# Values estimated by a neural network for real and hypothetical materials (not calculations)

* SrTiZr3O9 (space group P-1), neutral O vacancy, O-rich: ML-r²SCAN ΔEf 6.08 eV
* AcTlSe2 (space group P-1): ML-r²SCAN low-frequency dielectric constant 22.1
* monoclinic GeIrSe (space group P2_1), tin atom occupying a selenium lattice site, in the growth that favours it most: ML-r2SCAN with HSE06 band edges (remark: further charges may be stable) defect formation enthalpy with the Fermi energy at midgap 1.65 eV
* tetragonal Ag4SiO4(110) contacted by tetragonal NbP(001): ML-r2SCAN+rVV10 with HSE06 band edges (remark: this method failed a lab check) n-type Schottky barrier 0.28 eV
* orthorhombic Sc2SiSb (space group Cmcm): ML-r²SCAN E_f -0.92 eV/atom
* orthorhombic Sn4Au4Ba3 (space group Immm), one gold and one barium atom with their lattice sites swapped, charge: 0: ML-r²SCAN ΔE for site exchange of a nearby atom pair 2.46 eV
* C2/m HgCdO2(11-1) on P-3m1 La2O2Se(01-11): ML-r2SCAN+rVV10 with HSE06 band edges valence band offset ΔEv (positive if lower in the substrate) -1.04 eV
* orthorhombic V2Bi24O41 (space group P222), germanium atom occupying a bismuth lattice site: an ML model of the study of a defect (r2SCAN, against HSE06's band edges, with one trapped carrier's self-interaction removed) (remark: further charges may be stable) formation energy of the defect with the Fermi level at mid-gap, under growth conditions that favour it 1.16 eV